# Estimates from a network trained on simulations

Calculations on amorphous germanium-antimony-sulfur (24 at.% Ge, 25 at.% Sb and 51 at.% S) with ML-HSE06 (remark: a learned potential made the glass) yield an estimated bandgap energy with band tails omitted of 2.02 eV.
With ML-r2SCAN+D3, we obtain for amorphous gallium-germanium-selenium (6 at.% Ga, 55 at.% Ge and 39 at.% Se) (remark: a learned potential made the glass) an estimated bandgap energy with band tails omitted of 1.33 eV.
With ML-HSE06, we obtain for amorphous germanium-arsenic-selenium (35 at.% Ge, 23 at.% As and 42 at.% Se) (remark: a learned potential made the glass) an estimated bandgap energy with band tails omitted of 1.79 eV.
With ML-r2SCAN+D3, we obtain for amorphous silicon-antimony-tellurium-selenium (13 at.% Si, 19 at.% Sb, 43 at.% Te and 25 at.% Se) (remark: a learned potential made the glass) an estimated bandgap energy with band tails omitted of 1.32 eV.
With ML-r²SCAN, we obtain for amorphous Si30.5La6.2O49.4N13.9 (remark: a learned potential made the glass) an estimated E_gap (incl. tail states) of 3.51 eV.
With ML-HSE06, we obtain for amorphous Si21.1Ti15.1La1.5O37.4N24.9 (remark: a learned potential made the glass) an estimated E_gap (incl. tail states) of 2.98 eV.
With ML-HSE06, we obtain for amorphous Si16Al11.2Ta6.8O65.9 (remark: a learned potential made the glass) an estimated E_gap (incl. tail states) of 5.00 eV.
Calculations on amorphous Al59As41 oxide with ML-r²SCAN (remark: a learned potential made the glass) yield an estimated E_gap (incl. tail states) of 3.65 eV.
With ML-r2SCAN+D3, we obtain for amorphous aluminum-arsenic-tellurium-selenium (21 at.% Al, 16 at.% As, 39 at.% Te and 24 at.% Se) (remark: a learned potential made the glass) an estimated bandgap energy with band tails omitted of 1.31 eV.
With ML-HSE06, we obtain for amorphous germanium-antimony-tellurium-selenium (4 at.% Ge, 15 at.% Sb, 12 at.% Te and 69 at.% Se) (remark: a learned potential made the glass) an estimated bandgap energy with band tails omitted of 1.56 eV.
With ML-r²SCAN, we obtain for amorphous Si28.8Y4.1Ta1O66.2 (remark: a learned potential made the glass) an estimated E_gap (incl. tail states) of 4.71 eV.
With ML-HSE06, we obtain for amorphous Si17.2Al16.5Y2.9O63.4 (remark: a learned potential made the glass) an estimated E_gap (incl. tail states) of 5.69 eV.